A machine-learned model estimated all of the following values to approximate the stated functional; they are not calculations or measurements. Some random noise has been added.

For the Sc (hcp)/Ge(110) heterointerface hosting a substitutional Bi atom (remark: an idealized interface), the dopant segregation energy (positive if the dopant prefers the semiconductor interior to every interface site) expected from estimated r2SCAN is -1.2 eV.
Method: estimated HSE06; property: pairwise binding energy; structure: Mn substituting for Ge adjacent to Al occupying one Ge site in germanium (remark: all defects neutral); value: 0.5 eV.
Here the defect-defect binding energy for the Zr interstitial and F at a site normally held by Ge on neighbouring sites in SiGe (remark: all defects neutral) is given by estimated HSE06 as 2.3 eV.
The dopant segregation energy that estimated r2SCAN assigns to the Yb (fcc)/Si(001) interface with substitutional P (remark: an idealized interface) is -1.3 eV.
The estimated r2SCAN value of the segregation energy (dopant energy at the best interface site minus that inside the semiconductor) for interstitial B at an interface site in the La5Si3/Si(001) stack (remark: an idealized interface) is -3.2 eV.
For a film of TiN(001) on TaN(11-20) (ε-TaN structure) with Mn at 3.8 atoms per nm² at the interface (remark: this method has passed no lab check, and failed one on pairs that react), estimated r2SCAN+rVV10 gives the work of separation (relaxed separated slabs minus the joined interface, per unit area, with the impurity on its preferred side) as 2.3 J/m2.
